Formula & Symmetry & Method & Effective mass (holes) [m₀] \\
\hline
Gd₂O₅S₂Ti₂ & I4/mmm & ML-DFT-r2SCAN & 0.81 \\